Estimated by a model fitted to DFT

crystal	space group	system	method	remark	result
zircon (ZrSiO4)	-	indium on the silicon site next to indium on the zirconium site (InSi–InZr)	surrogate HSE	shallow levels aren't counted	ε(−1/−2) − E_v 1.19 eV
alpha-Al2O3	R-3c	As on O's site next to Mg on Al's site	estimated HSE	-	E_bind (neutral defects, positive if bound) 2.6 eV
β-gallia	-	indium interstitial migration, charge state +1	estimated r²SCAN	-	migration barrier 0.97 eV
hexagonal La2O3	P-3m1	Te on O's site next to interstitial Cu	ML-HSE	shallow levels aren't counted	ε(+4/+2) − E_v 1.57 eV
monoclinic hafnium dioxide	-	lithium in an interstitial position next to nitrogen in an interstitial position (Li_{i}–N_{i})	surrogate HSE	-	E_bind (Li_{i} (q = +1) + N_{i} (q = -1) ⇌ (Li_{i}-N_{i}) (q = 0), positive if bound) 0.64 eV
TiO2	P42/mnm	Sn migration by the interstitial mechanism, rutile, charge 0	surrogate r²SCAN	-	migration barrier 1.06 eV
monoclinic ordered Hf0.5Zr0.5O2	Pc, #7	potassium on the hafnium site next to interstitial hafnium (K_{Hf}–Hf_{i}), compositionally ordered alloy	surrogate HSE	-	E_bind (K_{Hf} (q = -1) + Hf_{i} (q = +4) ⇌ (K_{Hf}-Hf_{i}) (q = +3), positive if bound) 1.47 eV
zinc blende Si0.5Ge0.5	F-43m, #216	arsenic on the germanium site next to indium on the germanium site (AsGe–InGe), compositionally ordered alloy	ML-estimated HSE	-	E_bind (neutral defects, positive if bound) 1.46 eV
monoclinic ZrO2	P21/c	vacancy of Zr next to a vacancy of Zr	estimated HSE	-	E_bind (Fermi level in the middle of the gap, positive if bound) -1.11 eV
CuAu-I ordered In0.5Ga0.5As	P-4m2, #115	carbon on the arsenic site next to fluorine on the arsenic site (CAs–FAs), compositionally ordered alloy	surrogate HSE	-	E_bind (Fermi level in the middle of the gap, positive if bound) 0.65 eV
alpha-quartz SiO2	P3221	vacancy of O next to interstitial Na	estimated HSE	-	E_bind (V_{O} (q = 0) + Na_{i} (q = 0) ⇌ (V_{O}-Na_{i}) (q = 0), positive if bound) 1.35 eV
gallium(III) phosphide	-	beryllium on the gallium site next to chromium in an interstitial position (Be_{Ga}–Cr_{i})	ML-estimated HSE	-	E_bind (Be_{Ga} (q = -1) + Cr_{i} (q = +1) ⇌ (Be_{Ga}-Cr_{i}) (q = 0), positive if bound) 0.75 eV